Surrogate-model predictions

TiB$_{2}$(10$\bar{1}$2) on PtO$_{2}$(100) by ML-estimated r²SCAN+rVV10 (remark: this method failed a lab check: work of separation) → work of separation 4.57 J/m²
Pm-3m TmAu(110) on Pmmn RuB2(110) by ML-estimated r²SCAN+rVV10 → work of separation 3.2 J/m²
Fe(110) on O-ended PtCoO2(01−11) (delafossite structure) by ML-estimated r²SCAN+rVV10 (remark: this method has passed no lab check, and failed one on pairs that react) → work of separation 3.21 J/m²
PdTe$_{2}$(0001) on InBi(001) by ML-estimated r²SCAN+rVV10 → work of separation 0.47 J/m²
Ni$_{3}$P(110) on PtCoO$_{2}$(0001) by ML-estimated r²SCAN+rVV10 → work of separation 4.4 J/m²
Pbam Y4C5(100) on P6/mmm NbAu2(11-20) by ML-estimated r²SCAN+rVV10 → work of separation 2.12 J/m²
NbTe$_{4}$(100) on BaS$_{3}$(001) by ML-estimated r²SCAN+rVV10 (remark: this method failed a lab check: work of separation) → work of separation 0.32 J/m²
Ti$_{3}$SiC$_{2}$(0001) on Mg$_{4}$Nb$_{2}$O$_{9}$(0001) by ML-estimated r²SCAN+rVV10 (remark: this method failed a lab check: work of separation) → work of separation 3.09 J/m²
ZrN(100) on FeNi(001) by ML-estimated r²SCAN+rVV10 → work of separation 2.73 J/m²
R32 Ni3S2(10-11) on R-3m SmSI(0001) by ML-estimated r²SCAN+rVV10 (remark: this method failed a lab check: work of separation) → work of separation 0.33 J/m²
P6/mmm La10Si8O3(10-10) on Im-3m W(110) by ML-estimated r²SCAN+rVV10 → work of separation 3.07 J/m²
Ni$_{3}$Se$_{2}$(11$\bar{2}$0) on Mo$_{5}$Si$_{3}$(110) by ML-estimated r²SCAN+rVV10 → work of separation 4.17 J/m²
Al(111) on Bi2O3(010) (bismite structure) by ML-estimated r²SCAN+rVV10 (remark: this method failed a lab check: a work of adhesion's change between two substrates) → work of separation 0.97 J/m²
TiSi$_{2}$(001) [Fddd] on TiTc(100) by ML-estimated r²SCAN+rVV10 → work of separation 5.16 J/m²
V$_{2}$AlC(0001) on TaO$_{2}$(110) by ML-estimated r²SCAN+rVV10 → work of separation 2.97 J/m²
CoSn$_{2}$(101) on TbZn(110) by ML-estimated r²SCAN+rVV10 → work of separation 2.2 J/m²